Estimated by a model fitted to DFT

Pm-3m CuAu3(110) on F-43m CdS(110); ML-predicted r2SCAN+rVV10 (remark: this method failed a lab check: work of separation); work of separation 1.34 J/m²
TaSb2(001)/Al(111) interface; ML-predicted r2SCAN+rVV10; work of separation 2.58 J/m²
Nb2Se3(10-1)/MnGa(001) interface; ML-predicted r2SCAN+rVV10; work of separation 1.75 J/m²
Cu2CdSiTe4(001)/MgSiAs2(101) interface; ML-predicted r2SCAN+rVV10; work of separation 0.78 J/m²
P42/mnm RuO2(110) on P63/mmc Mg(10-11); ML-predicted r2SCAN+rVV10; work of separation 3.47 J/m²
P4132 Mo3Al2C(100) on Im-3m Cr(100); ML-predicted r2SCAN+rVV10; work of separation 4.93 J/m²
Ta5B6(010)/BaTiF6(10-10) interface; ML-predicted r2SCAN+rVV10 (remark: this method failed a lab check: work of separation); work of separation 0.63 J/m²
KHoS2(10-14)/ZnGeN2(010) interface; ML-predicted r2SCAN+rVV10; work of separation 0.86 J/m²